Machine-learning estimates for real and hypothetical materials (not first-principles results).

ordered Hf$_{0.5}$Ti$_{0.5}$O$_2$ (#14) was studied in ML-r²SCAN, where its electronic contribution to the dielectric constant equals 5.52. Li$_8$HfO$_6$ (#148) was studied in ML-HSE, where its electronic contribution to the dielectric constant equals 3.01. Within ML-r²SCAN, BiGaO$_4$ (#13) is found to have an electronic contribution to the dielectric constant from r2SCAN of 6.86. SrAg$_2$S$_2$ (#164) was studied in ML-r²SCAN, where its electronic contribution to the dielectric constant from r2SCAN equals 6.20. Ba(C$_3$)Br (#11) was studied in ML-r2SCANh, where its electronic contribution to the dielectric constant equals 4.64. 6H-perovskite Ba$_3$MgSb$_2$O$_9$ was studied in ML-r²SCAN, where its electronic contribution to the dielectric constant from r2SCAN equals 3.69. Cs$_2$PtSe$_2$ (#71) was studied in ML-r²SCAN, where its electronic contribution to the dielectric constant from r2SCAN equals 5.60. Ra$_2$NiTeO$_6$ (#166) was studied in ML-r²SCAN, where its electronic contribution to the dielectric constant from r2SCAN equals 4.18. Within ML-HSE, MgHg2Te3W3S6 (P-1) is found to have an electronic contribution to the dielectric constant of 10.3. MgTiSb2O8 (Immm) was studied in ML-r²SCAN, where its electronic contribution to the dielectric constant from r2SCAN equals 4.47. Al$_2$WF$_9$ (#164) was studied in ML-HSE, where its electronic contribution to the dielectric constant equals 2.05. KNbSe2 (P63/mmc) was studied in ML-r²SCAN, where its electronic contribution to the dielectric constant from r2SCAN equals 11.4. C$_{34}$H$_{44}$ (#2) was studied in ML-r²SCAN, where its electronic contribution to the dielectric constant from r2SCAN equals 2.75. Within ML-r2SCAN+U and HSE06, RuCrCa2O6 (C2/m) is found to have an electronic contribution to the dielectric constant of 6.34. Within ML-r2SCAN and r2SCAN+rVV10, Ag4ZrS4 (I-42m) is found to have an electronic contribution to the dielectric constant of 6.32. Sr$_3$Al$_5$Ga$_5$PdO$_{20}$ (#55) was studied in ML-HSE, where its electronic contribution to the dielectric constant equals 3.28. H$_{32}$PbC$_{20}$O$_5$ (#4) was studied in ML-HSE, where its electronic contribution to the dielectric constant equals 2.62. SrCrTeO$_6$ (#163) was studied in ML-r2SCAN and HSE06, where its electronic contribution to the dielectric constant equals 3.65. Within ML-r²SCAN, NaVF$_6$ (#148) is found to have an electronic contribution to the dielectric constant from r2SCAN of 2.30. Within ML-r²SCAN, CdPoO3 (R3c) is found to have an electronic contribution to the dielectric constant of 5.37. Within ML-HSE, Cu$_4$Hf$_7$S$_{16}$ (#166) is found to have an electronic contribution to the dielectric constant of 7.77. Ba$_2$Gd$_4$CuPtO$_{10}$ (#65) was studied in ML-r2SCAN and HSE06, where its electronic contribution to the dielectric constant equals 4.62. Within ML-r2SCAN and r2SCAN+rVV10, Na3Nd2ScTe6 (I-42m) is found to have an electronic contribution to the dielectric constant of 7.43. Within ML-HSE, Sm2Ti4O11 (P2/m) is found to have an electronic contribution to the dielectric constant of 4.77.